Predictions of a model fitted to DFT.

W₀.₅₆Bi₀.₂₈Al₀.₁₆O₂.₃₄ glass | ML-r2SCAN+rVV10 (remark: a learned potential made the glass) | formation energy -2.21 eV per atom
Ni₀.₄₃Mg₀.₁₈Se₀.₃₉ glass | ML-r2SCAN+rVV10 (remark: a learned potential made the glass) | formation energy -0.44 eV per atom
amorphous Hf68Al26Zr6 oxynitride with 34% N | ML-r2SCAN+rVV10 (remark: a learned potential made the glass) | formation energy -2.89 eV per atom
a-SnO2–ZnO–La2O3 (70.2 mol% SnO2, 25.1 mol% ZnO, 4.7 mol% La2O3) | ML-r2SCAN+rVV10 (remark: a learned potential made the glass) | formation energy -1.89 eV per atom
Y₀.₂₄Te₀.₄₈S₀.₂₈ glass | ML-r2SCAN+rVV10 (remark: a learned potential made the glass) | formation energy -0.81 eV per atom
barium silicon aluminum strontium oxynitride glass (Si/(Ba+Si+Al+Sr) = 0.3, Al/(Ba+Si+Al+Sr) = 0.22, Sr/(Ba+Si+Al+Sr) = 0.05, N/(N+O) = 0.71) | ML-r2SCAN+rVV10 (remark: a learned potential made the glass) | formation energy -1.82 eV per atom
Al₀.₆₆Si₀.₂₉Zn₀.₀₅O₁.₆₂ glass | ML-r2SCAN+rVV10 (remark: a learned potential made the glass) | formation energy -3.05 eV per atom
silicon boron magnesium oxynitride glass (B/(Si+B+Mg) = 0.2, Mg/(Si+B+Mg) = 0.13, N/(N+O) = 0.5) | ML-r2SCAN+rVV10 (remark: a learned potential made the glass) | formation energy -1.89 eV per atom
a-CaO-Al2O3-TeO2 (molar ratio 89.5:5.3:5.3) | ML-r2SCAN+rVV10 (remark: a learned potential made the glass) | formation energy -3.04 eV per atom
amorphous Zr60N40 oxide | ML-r2SCAN+rVV10 (remark: a learned potential made the glass) | formation energy -2.84 eV per atom
In₀.₄₁Al₀.₂₇Sn₀.₁₇Si₀.₁₅O₁.₆₆ glass | ML-r2SCAN+rVV10 (remark: a learned potential made the glass) | formation energy -2.33 eV per atom
amorphous Hf68Cu22Si5Co5 oxide | ML-r2SCAN+rVV10 (remark: a learned potential made the glass) | formation energy -3.22 eV per atom